ML estimates (not simulated directly).

Task: estimate the ML-DFT-r2SCAN result for orthorhombic Li2CaHfNb2W3O18 in Pmm2.
Answer: static k value 47.5

Task: estimate the ML-r2SCAN and r2SCAN+rVV10 result for tetragonal AsF5 in I4/m.
Answer: static k value 4.44